Calculated results with some random noise added

ZB GaAs, complex of indium at a gallium site and the arsenic vacancy by approximate HSE06 (remark: v_As can rearrange into a lower defect) -> energy released by the reaction In_Ga(0) + v_As(+1) → In_Ga–v_As(+1) 0.64 eV
β-Si3N4, C on the N sublattice in the first coordination shell of B occupying one Si site by approximate HSE06 -> ε(-1/-2) above the valence band maximum 3.04 eV
bulk 2H-MoS2, P_S-H_i complex by approximate HSE06 -> charge-neutral pair binding energy 2.56 eV
wurtzite GaN (space group P63mc), 1NN complex of one H atom in an interstitial position with one F atom in an interstitial position by approximate HSE06 (remark: F_i–H_i can rearrange into a lower defect; F_i can rearrange into a lower defect) -> binding energy (positive if they attract) (F_i(0) + H_i(+1) → F_i–H_i(+1)) 1.08 eV
zinc-blende ZnTe, 1NN complex of Cl at a site normally held by Te with a vacancy left by a missing Te atom by approximate HSE06 (remark: the host may rearrange around Cl_Te–v_Te(+1); the host may rearrange around Cl_Te–v_Te(-1)) -> transition level above valence band (+1/-1) 1.03 eV
bixbyite In2O3, single In vacancy in the first coordination shell of an extra H atom between lattice sites by approximate HSE06 (remark: the host may rearrange around v_In–H_i(+1)) -> complex binding energy for total charge +1 1.24 eV
diamond cubic Si (space group Fd-3m), complex of a Ge atom occupying a Si site and substitutional Sn on the Si sublattice by approximate HSE06 -> neutral-state association energy -0.38 eV
β-Ga2O3, Al at a site normally held by Ga as a nearest neighbour of Si on the Ga sublattice by approximate HSE06 -> binding energy (Fermi level at the conduction band's bottom) 0.2 eV